Predictions of a model fitted to DFT for real and hypothetical materials (not first-principles results):

At the ML-r²SCAN level, CaSi2 (space group P-3m1) shows an αV/3 at room temperature of 10.8 ×10⁻⁶ K⁻¹.
According to ML-r2SCAN+rVV10, quasi-harmonic to first order, K₂Cu₂PaTe₄ (space group C2/m) has a mean linear thermal expansion coefficient at room temperature from r2SCAN of 21.0 ×10⁻⁶ K⁻¹.
According to ML-r2SCAN, quasi-harmonic to first order, Hf2Ti5Cr3N8 (space group R-3m) has a mean linear thermal expansion coefficient at room temperature from r2SCAN of 7.3 ×10⁻⁶ K⁻¹.
At the ML-r2SCAN+rVV10, quasi-harmonic to first order level, ordered Ca₆SiTe₃.₅Se₄.₅ (space group C2) shows a mean linear thermal expansion coefficient at room temperature from r2SCAN of 14.6 ×10⁻⁶ K⁻¹.